Surrogate-model predictions

| Formula | Theory | Remark | Work of separation W_sep [J m-2] |
|---|---|---|---|
| Cu2CdSiTe4(001) [I-42m]/Ba3P4(100) [Fdd2] junction | estimated r2SCAN+rVV10 | - | 0.7 |
| Rh(111) [Fm-3m]/Pd2Si(11-21) [P-62m] junction | estimated r2SCAN+rVV10 | - | 4.2 |
| In(110) [I4/mmm]/Re(10-10) [P63/mmc] junction | estimated r2SCAN+rVV10 | - | 2.8 |
| P4132 Ta3Al2C(100) on Fm-3m K2SnCl6(100) | estimated r2SCAN+rVV10 | this method failed a lab check: work of separation | 1.3 |